Estimates from a network trained on simulations for known or invented materials:

In₂CdGeAs₄ (I-42m, no. 121), Mg-on-In substitution, at the chemical potential limit most favorable to the defect / ML-r2SCAN+rVV10 with HSE06 band edges (remark: further charges may be stable) / formation energy with the Fermi level at midgap 0.6 eV
Ga₂AsSb(001)/ZrGa₂ interface / ML-r2SCAN with HSE06 band edges (remark: this method failed a lab check) / electron Schottky barrier 0.1 eV